Estimated by a model fitted to DFT

film of Lu(0001) on NaHF₂(11-20) | surrogate r2SCAN+rVV10 (remark: this method failed a lab check: work of separation) | work of separation: 0.97 J m-2
rutile-type OsO₂(110)/Na(110) interface | surrogate r2SCAN+rVV10 (remark: this method has passed no lab check, and failed one on pairs that react) | work of separation: 1.64 J m-2
film of Ti₂AlC(0001) on cubic CuI(111)A | surrogate r2SCAN+rVV10 (remark: this method failed a lab check: work of separation) | work of separation: 1.43 J m-2
P6/mmm HfB2(0001) on Fm-3m Pd(100) | surrogate r2SCAN+rVV10 | work of separation: 5.96 J m-2
La(111) on WB(110) (α-MoB structure) | surrogate r2SCAN+rVV10 (remark: this method has passed no lab check, and failed one on pairs that react) | work of separation: 3.12 J m-2
film of B₁₃C₂(01-12) on Ta₃N₅(110) | surrogate r2SCAN+rVV10 (remark: this method failed a lab check: work of separation) | work of separation: 2.75 J m-2
monoclinic tungsten trioxide-type WO₃(010)/Na(110) interface | surrogate r2SCAN+rVV10 (remark: this method failed a lab check: a work of adhesion's change between two substrates) | work of separation: 1.69 J m-2
film of BeO(10-10) on BaCO₃(100) | surrogate r2SCAN+rVV10 | work of separation: 1 J m-2
film of Tc(0001) on NbO(100) | surrogate r2SCAN+rVV10 | work of separation: 4.46 J m-2
film of Ag(110) on MgBr₂(0001) | surrogate r2SCAN+rVV10 (remark: this method failed a lab check: work of separation) | work of separation: 0.35 J m-2
Fm-3m ZrC(100) on Pmmn Cu3Al(001) | surrogate r2SCAN+rVV10 | work of separation: 2.07 J m-2
film of CuInO₂(01-12) on CaCrO₄(110) | surrogate r2SCAN+rVV10 | work of separation: 0.79 J m-2